Ca$_{3}$BiN(100)/RbF(100), lattice match 2 by ML-r²SCAN+rVV10 with HSE06 band edges -> valence band offset E$_{v}$(Ca$_{3}$BiN) − E$_{v}$(RbF) 6.93 eV
a-Sn-Mg-Si-Ga-O (cation ratio Sn:Mg:Si:Ga = 59:22:14:5) by ML-r²SCAN+rVV10 (remark: a learned potential made the glass) -> density ρ 5.39 g/cc
Hf$_{2}$SeS$_{3}$ (space group No. 8) by ML-r²SCAN+rVV10 (remark: without LO-TO splitting) -> top zone-centre optical mode 324 cm⁻¹
Mn$_{5}$SiS$_{4}$ (space group No. 87) by ML-r2SCAN meta-GGA -> resistivity ρ at 300 K 71 micro-ohm cm